Machine-learning estimates for known or invented materials (not calculations)

Task: estimate the ML-DFT-r2SCAN result for Co₂SbSeS in No. 10.
Answer: ħω_p 2.2 eV